Surrogate-model predictions

## Cr<sub>2</sub>AlC(10-10) (P6<sub>3</sub>/mmc)/V<sub>2</sub>AlC(10-10) (P6<sub>3</sub>/mmc) interface
ML-predicted r2SCAN+rVV10 results
interface separation energy: 5 J/m^2

## VRh<sub>3</sub>(110) (Pm-3m)/YB<sub>2</sub>(10-11) (P6/mmm) interface
ML-predicted r2SCAN+rVV10 results
interface separation energy: 4.1 J/m^2

## Fm-3m TiN(100) on Fm-3m Ac(100)
ML-predicted r2SCAN+rVV10 results
interface separation energy: 1.5 J/m^2

## TiSi<sub>2</sub>(111) (Fddd)/Ca<sub>4</sub>Bi<sub>2</sub>O(001) (I4/mmm) interface
ML-predicted r2SCAN+rVV10 results
remark: this method failed a lab check: work of separation
interface separation energy: 1 J/m^2

## Nb<sub>3</sub>Pt(100) (Pm-3n)/YGe(010) (Cmcm) interface
ML-predicted r2SCAN+rVV10 results
interface separation energy: 3.3 J/m^2

## Pm-3m LaZn(110) on P6/mmm ZrB2(10-11)
ML-predicted r2SCAN+rVV10 results
interface separation energy: 2.8 J/m^2

## YH<sub>2</sub>(111) (Fm-3m)/CuSe<sub>2</sub>(101) (Pnnm) interface
ML-predicted r2SCAN+rVV10 results
interface separation energy: 2.4 J/m^2

## Be(10-10) (P6<sub>3</sub>/mmc)/Co(10-11) (P6<sub>3</sub>/mmc) interface
ML-predicted r2SCAN+rVV10 results
interface separation energy: 4.4 J/m^2

## V<sub>2</sub>AlC(0001) (P6<sub>3</sub>/mmc)/Ti<sub>2</sub>O<sub>3</sub>(0001) (R-3c) interface
ML-predicted r2SCAN+rVV10 results
interface separation energy: 3.2 J/m^2

## P63/mmc Hf(10-10) on Fm-3m Al(111)
ML-predicted r2SCAN+rVV10 results
interface separation energy: 3.2 J/m^2

## Nd<sub>2</sub>O<sub>2</sub>S(0001) (P-3m1)/Pb<sub>3</sub>O<sub>4</sub>(110) (Pbam) interface
ML-predicted r2SCAN+rVV10 results
interface separation energy: 0.7 J/m^2

## RbN<sub>3</sub>(001) (I4/mcm)/Li<sub>2</sub>Se(110) (Fm-3m) interface
ML-predicted r2SCAN+rVV10 results
interface separation energy: 0.6 J/m^2

## ZnSb(010) (Pbca)/AgScO<sub>2</sub>(0001) (R-3m) interface
ML-predicted r2SCAN+rVV10 results
interface separation energy: 1.2 J/m^2

## Sn(100) in contact with TiSi(110)
ML-predicted r2SCAN+rVV10 results
remark: this method has passed no lab check, and failed one on pairs that react
work of interfacial separation per unit area: 1.6 J/m^2

## NdSe(100) (Fm-3m)/SrZrO<sub>3</sub>(101) (Pnma) interface
ML-predicted r2SCAN+rVV10 results
remark: this method failed a lab check: work of separation
interface separation energy: 1.6 J/m^2

## Ru(0001) in contact with LiNbO<sub>3</sub>(11−20)
ML-predicted r2SCAN+rVV10 results
remark: this method failed a lab check: a work of adhesion's change between two substrates
work of interfacial separation per unit area: 1.5 J/m^2

## Ba<sub>4</sub>Ta<sub>2</sub>O<sub>9</sub>(0001) (P6<sub>3</sub>/m)/HfS<sub>2</sub>(0001) (P-3m1) interface
ML-predicted r2SCAN+rVV10 results
interface separation energy: 0.3 J/m^2

## P6/mmm ScB2(10-11) on I-4 Ni3P(110)
ML-predicted r2SCAN+rVV10 results
interface separation energy: 3 J/m^2

## Ibam Ti6Ge5(010) on I4/mcm Ir3Si(001)
ML-predicted r2SCAN+rVV10 results
interface separation energy: 4.7 J/m^2

## Ag<sub>2</sub>F(10-10) (P-3m1)/PtCoO<sub>2</sub>(01-12) (R-3m) interface
ML-predicted r2SCAN+rVV10 results
interface separation energy: 1.5 J/m^2

## Ce(111) in contact with Li<sub>3</sub>PO<sub>4</sub>(110)
ML-predicted r2SCAN+rVV10 results
remark: this method failed a lab check: a work of adhesion's change between two substrates
work of interfacial separation per unit area: 0.9 J/m^2

## TaNi<sub>2</sub>(001) (I4/mmm)/Nb<sub>5</sub>Si<sub>3</sub>(100) (I4/mcm) interface
ML-predicted r2SCAN+rVV10 results
interface separation energy: 4.5 J/m^2

## F-43m BAs(111)B on R-3m YOF(0001)
ML-predicted r2SCAN+rVV10 results
interface separation energy: 0.7 J/m^2

## CuAl<sub>2</sub>(110) (I4/mcm)/VNi<sub>3</sub>(001) (I4/mmm) interface
ML-predicted r2SCAN+rVV10 results
interface separation energy: 4.3 J/m^2